Rough figures, taken from calculations and perturbed at random.

Density functional theory with approximate r2SCAN+rVV10 with HSE06 band edges puts the n-type Schottky barrier height for a CoAl(100) (Pm-3m) contact to LiCoO2(10-14) (R-3m) (remark: this method failed a lab check: a barrier's change between two metals on one substrate) at 0.83 eV.
For the ΔE vs. main interface site (Si site, atomic layer 1 of Si) for GaP on Si(001) with Tl incorporated on Si sites at the interface (2D concentration of 1.69×10¹⁴ atoms per cm²), the approximate DFT-HSE06 value is 0.02 eV.
The transition level ε(3-/4-) measured down from the CBM obtained with approximate DFT-HSE06 for a complex of substitutional Ta on the Hf site and substitutional La on the Hf site in ferroelectric orthorhombic HfO2 (remark: some electrons of La_Hf–Ta_Hf(-4) may be the host's own; La_Hf–Ta_Hf(-4) may not be converged) is about 0.98 eV.
Checked the approximate r2SCAN+rVV10 with HSE06 band edges ΔEc (LaLuO3 relative to CdSe) for Pnma LaLuO3(001) on F-43m CdSe(110) and got about 3.90 eV.
Density functional theory with approximate DFT-r2SCAN puts the dopant energy in bulk In0.5Ga0.5As relative to bulk InP for Fe incorporated on Ga or In sites at the In0.5Ga0.5As/InP(001) heterojunction interface (2D concentration of 1.43×10¹⁴ atoms per cm²) at 0.0 eV.
For the n-type Schottky barrier height of a MoSi2(001) (I4/mmm) contact to In2Ge2O7(010) (C2/m) (remark: this method failed a lab check: a barrier's change between two metals on one substrate), approximate r2SCAN+rVV10 with HSE06 band edges yields about -0.41 eV.
The electron tunneling barrier obtained with approximate r2SCAN with hybrid band edges for Mg0.6Hf0.4O0.85N0.37/SiGe (remark: a learned potential made the glass; this method failed its lab check) is about 1.48 eV.
The ΔEv (BiClTe relative to MoSe2) obtained with approximate r2SCAN+rVV10 with HSE06 band edges for MoSe2 on BiClTe (remark: this method failed a lab check: barrier for holes) is -0.14 eV.
Property: migration energy along [0 0 1]; system: migration of the Ar interstitial in α-quartz O2Si (P3221, q = 0); approximate DFT-r2SCAN value: 0.08 eV.
Within the approximate DFT-HSE06 approximation, the relative energy (Ga site in bulk-like GaN vs. main interface site) for Si incorporated on Al or Ga sites at the Al0.25Ga0.75N/GaN(0001) heterojunction interface (2D concentration of 2.85×10¹⁴ atoms per cm²) takes the value about 0.0 eV.
Turning to Zn incorporated on Al or Ga sites at the Al0.25Ga0.75N/GaN(0001) heterojunction interface (2D concentration of 2.85×10¹⁴ atoms per cm²), the approximate DFT-r2SCAN total energy with the impurity replacing Ga in the first atomic layer of GaN minus that with it at the main interface site amounts to about 0.02 eV.
Turning to Cr migration by the vacancy mechanism in Ta (Im-3m, bcc, on Ta's site, paired with a vacancy of Ta), the approximate DFT-r2SCAN migration barrier in all three dimensions amounts to 0.9 eV.
We consider a complex of substitutional Te on the P site and substitutional O on the P site in GaP (remark: the host may rearrange around O_P–Te_P(0)), for which the approximate DFT-HSE06 Eb for neutral defects (isolated defects minus complex) is about 2.05 eV.
The entry for HfAl3 on top of SiGe(110) (remark: this method failed its lab check) records the approximate r2SCAN with HSE06 band edges p-type Schottky barrier height as about 0.65 eV.
The approximate r2SCAN+rVV10 unrelaxed separation energy per unit area for a Ti(10-10) contact to SnS2 monolayer (remark: the sheet didn't stay whole) is about 10.3 J/m².
